Surrogate-model predictions

| crystal | method | remark | interface separation energy [J/m^2] |
|---|---|---|---|
| Fd-3m YNi2(110) on I4/mmm Ba4As2O(001) | ML-r2SCAN+rVV10 | this method failed a lab check: work of separation | 1.5 |
| hexagonal niobium nitride (10-11) deposited on orthorhombic cobalt digermanide (110) | ML-r2SCAN+rVV10 | - | 3.61 |
| monoclinic yttrium oxyorthogermanate (10-1) deposited on cubic barium selenide (100) | ML-r2SCAN+rVV10 | - | 1.06 |
| tetragonal Ir3Si (001) deposited on orthorhombic Pd7Se4 (010) | ML-r2SCAN+rVV10 | - | 3.03 |
| orthorhombic AuSn4 (010) deposited on cubic YPo (100) | ML-r2SCAN+rVV10 | - | 1.26 |
| tetragonal Hf3Si2 (110) deposited on tetragonal niobium arsenide (001) | ML-r2SCAN+rVV10 | - | 4.72 |
| Fm-3m NiSi2(111) on P4/nmm InBi(001) | ML-r2SCAN+rVV10 | - | 0.7 |
| orthorhombic Cu2SnTe3 (010) deposited on rhombohedral trinickel diselenide (10-11) | ML-r2SCAN+rVV10 | - | 0.48 |